A fitted model's guesses for materials that may not exist

ML-r2SCAN meta-GGA run on amorphous 78Ta2O5-12B2O3-10Na2O (mol%) (remark: a learned potential made the glass) finished: static dielectric constant = 16.5
ML-r²SCAN+U run on Ni7VO8 [No. 225] (remark: without LO-TO splitting) finished: highest-frequency Γ mode without LO–TO splitting = 588 cm-1
ML-r²SCAN with HSE06 band edges run on NiSb2 deposited on 4H-SiC(000-1) (remark: this method failed a lab check) finished: electron Schottky barrier = 1.47 eV
ML-r²SCAN+rVV10 run on ZrS2 monolayer/Ta2Se finished: unrelaxed work of adhesion = 0.43 J/m^2